Properties predicted by machine learning for known or invented materials (not first-principles results).

rhombohedral Zr3O(10-11)/rhombohedral SrNiF6(11-20) interface; ML-r2SCAN+rVV10 with HSE06 band edges (remark: this method failed a lab check); n-type barrier height 0.42 eV
P6/mmm YGa2(11-20) on Ia-3 Gd2O3(110); ML-r2SCAN+rVV10 with HSE06 band edges (remark: this method failed a lab check; 4f levels left out); n-type barrier height 1.50 eV
cubic Rh(100)/CaSe(100) (F-43m) interface; ML-r2SCAN+rVV10 with HSE06 band edges (remark: this method failed a lab check); n-type barrier height 1.58 eV
cubic Cu(100)/trigonal Mg3Sb2(0001) interface; ML-r2SCAN+rVV10 with HSE06 band edges (remark: this method failed a lab check); n-type barrier height -0.02 eV
tetragonal In(101)/FeNbO2(0001) (P6_3/mmc) interface; ML-r2SCAN+rVV10 with HSE06 band edges (remark: this method failed a lab check); n-type barrier height 0.91 eV
cubic ThN(100)/orthorhombic In4Se3(010) interface; ML-r2SCAN+rVV10 with HSE06 band edges (remark: this method failed a lab check); n-type barrier height -0.09 eV
cubic YH2(110)/cubic LaAlO3(110) interface; ML-r2SCAN+rVV10 with HSE06 band edges (remark: this method failed a lab check); n-type barrier height 0.36 eV
cubic CuS2(100)/cubic Cu3VSe4(100) interface; ML-r2SCAN+rVV10 with HSE06 band edges (remark: this method failed a lab check); n-type barrier height 1.25 eV
hexagonal Sr(0001)/MgS(110) (F-43m) interface; ML-r2SCAN+rVV10 with HSE06 band edges (remark: this method failed a lab check); n-type barrier height 0.84 eV
hexagonal Tc(0001)/tetragonal BeF2(101) interface; ML-r2SCAN+rVV10 with HSE06 band edges (remark: this method failed a lab check); n-type barrier height 3.97 eV
Pbcn Mo2C(010) on R-3 ZnSnF6(01-12); ML-r2SCAN+rVV10 with HSE06 band edges (remark: this method failed a lab check); n-type barrier height 0.81 eV
orthorhombic TiSi(110)/monoclinic As2Te3(100) interface; ML-r2SCAN+rVV10 with HSE06 band edges (remark: this method failed a lab check); n-type barrier height 0.22 eV
Cmcm NiB(010) on F-43m CdTe(110); ML-r2SCAN+rVV10 with HSE06 band edges (remark: this method failed a lab check); n-type barrier height 0.33 eV
hexagonal Hf(0001)/MgS(110) (F-43m) interface; ML-r2SCAN+rVV10 with HSE06 band edges (remark: this method failed a lab check); n-type barrier height 0.87 eV
R-3m LiPb(11-20) on C2/c Ta2O5(100); ML-r2SCAN+rVV10 with HSE06 band edges (remark: this method failed a lab check); n-type barrier height 0.24 eV
cubic VRh3(100)/trigonal Ag2BaS2(10-11) interface; ML-r2SCAN+rVV10 with HSE06 band edges (remark: this method failed a lab check); n-type barrier height -0.05 eV
cubic TmIn3(111)/tetragonal ZnSnP2(101) interface; ML-r2SCAN+rVV10 with HSE06 band edges (remark: this method failed a lab check; 4f levels left out); n-type barrier height 0.89 eV
tetragonal TiAl3(001)/rhombohedral Ga2O3(0001) interface; ML-r2SCAN+rVV10 with HSE06 band edges (remark: this method failed a lab check); n-type barrier height 0.44 eV
tetragonal Zr2Si(001)/rhombohedral ZnSnO3(11-20) interface; ML-r2SCAN+rVV10 with HSE06 band edges (remark: this method failed a lab check); n-type barrier height -0.40 eV
tetragonal ZrH2(101)/tetragonal CaMoO4(001) interface; ML-r2SCAN+rVV10 with HSE06 band edges (remark: this method failed a lab check); n-type barrier height 0.46 eV
P-6m2 NbN(10-10) on F-43m CdSe(110); ML-r2SCAN+rVV10 with HSE06 band edges (remark: this method failed a lab check); n-type barrier height 0.46 eV
cubic Ti3InN(100)/tetragonal Ba4Sb2O(001) interface; ML-r2SCAN+rVV10 with HSE06 band edges (remark: this method failed a lab check); n-type barrier height -0.01 eV
rhombohedral As(0001)/monoclinic Ga2O3(100) interface; ML-r2SCAN+rVV10 with HSE06 band edges (remark: this method failed a lab check); n-type barrier height 0.75 eV
hexagonal C(0001)/TiO2(112) (I4_1/amd) interface; ML-r2SCAN+rVV10 with HSE06 band edges (remark: this method failed a lab check); n-type barrier height 0.28 eV
P6/mmm NbAu2(10-11) on Pnma CsPbBr3(010); ML-r2SCAN+rVV10 with HSE06 band edges (remark: this method failed a lab check); n-type barrier height 0.88 eV
hexagonal Ho(10-11)/rhombohedral CsICl2(01-12) interface; ML-r2SCAN+rVV10 with HSE06 band edges (remark: this method failed a lab check; 4f levels left out); n-type barrier height 1.43 eV
cubic MgPd(100)/orthorhombic RuAs2(010) interface; ML-r2SCAN+rVV10 with HSE06 band edges (remark: this method failed a lab check); n-type barrier height 0.07 eV
rhombohedral Ti8C5(01-12)/monoclinic GeS2(001) interface; ML-r2SCAN+rVV10 with HSE06 band edges (remark: this method failed a lab check); n-type barrier height 1.53 eV
hexagonal C(0001)/monoclinic YTaO4(001) interface; ML-r2SCAN+rVV10 with HSE06 band edges (remark: this method failed a lab check); n-type barrier height 1.41 eV
orthorhombic Ga(100)/tetragonal BaO2(110) interface; ML-r2SCAN+rVV10 with HSE06 band edges (remark: this method failed a lab check); n-type barrier height 1.16 eV
orthorhombic Fe3Al2Si4(010)/orthorhombic RbO(011) interface; ML-r2SCAN+rVV10 with HSE06 band edges (remark: this method failed a lab check); n-type barrier height 2.63 eV
P42/mnm TaO2(110) on Ibam SiSe2(010); ML-r2SCAN+rVV10 with HSE06 band edges (remark: this method failed a lab check); n-type barrier height 0.56 eV